Crystal & Theory & Remark & Formation energy E$_{f}$ [eV atom⁻¹] \\
\hline
glassy SiO$_{2}$–MgO–In$_{2}$O$_{3}$ (54.6 mol% SiO$_{2}$, 42.3 mol% MgO, 3.1 mol% In$_{2}$O$_{3}$) & ML-r²SCAN & a learned potential made the glass & -2.86 \\
glassy Ge$_{29}$Te$_{9}$Se$_{62}$ (at.%) & ML-r2SCAN+D3 & a learned potential made the glass & -0.14 \\